Values estimated by a neural network for possibly hypothetical materials (not simulated directly)

Within ML-r2SCAN+rVV10, Fm-3m ScAs (100) covered by Fm-3m Ir (111) (remark: this method failed a lab check) is found to have a work per unit area to separate the interface into two free surfaces of 3.02 J/m^2.
Within ML-r2SCAN+rVV10 with HSE06 band edges, a Pm-3m ScPt3 (100) contact to F-43m YbP (110) (remark: this method failed a lab check) is found to have a ΦBn of 0.53 eV.
Within ML-HSE, a Ge substitutional on N (GeN) in SrS2C2N2 (C2/c) (remark: further charges may be stable) is found to have a charge-state transition level (0/-) referenced to the VBM of 2.77 eV.
P21/c Ba2TiO4(001) on I-4 ZnIn2Te4(100) was studied in ML-r2SCAN+rVV10 with HSE06 band edges, where its valence band offset Ev(Ba2TiO4) − Ev(ZnIn2Te4) equals -0.54 eV.
Within ML-r2SCAN with HSE06 band edges, a LaH2 contact on SiGe (001) (remark: this method failed a lab check) is found to have a ΦBn of 0.32 eV.
Within ML-r²SCAN, crystalline AuMo on amorphous Al2O3 (remark: a learned potential made the glass) is found to have a W_sep (unrelaxed) of 1.52 J/m^2.
Within ML-HSE, LiAt·2H2O (P-1) is found to have an estimated energy gap of 4.14 eV.
Fm-3m CaS (100) on I-42d CuAlS2 (110) was studied in ML-r2SCAN+rVV10 with HSE06 band edges, where its valence band offset Ev(CaS) − Ev(CuAlS2) equals -0.78 eV.
Diffusion of interstitial La in MnLa2O4 (I41/acd) (ion charge: 2, path: the easiest) was studied in ML-HSE06 on a learned potential's paths, where its migration barrier equals 1.48 eV.
Within ML-r2SCAN+U and HSE06, RbFe(SO4)2·H2O (P21/m) is found to have a static dielectric constant of 7.0.
CaGeTe2 (P4/mmm) was studied in ML-HSE, where its estimated energy gap equals 0.89 eV.
Within ML-r²SCAN, Ba6Sr4V6O25 (P3) (temperature: 300) is found to have a mean κ_lat at 300 K with no phonon–isotope scattering (r2SCAN phonon BTE) of 0.85 W/mK.
An O self-interstitial (O_i) in In2BeO4 (Pnma) was studied in ML-r2SCAN with HSE06 band edges (remark: further charges may be stable), where its charge-state transition level (+/0) referenced to the VBM equals 1.05 eV.
Within ML-r2SCAN+rVV10, ScPSe4 (P-1) is found to have a mean κ_lat at 300 K with no phonon–isotope scattering (r2SCAN phonon BTE) of 1.89 W/mK.
The (21-30) surface of TaZn5 (P6322) was studied in ML-r2SCAN+rVV10, where its surface energy per unit area equals 1.82 J/m^2.
Within ML-r²SCAN, BiTmBa2O6 (R-3) is found to have a bulk modulus B0 of 129 GPa.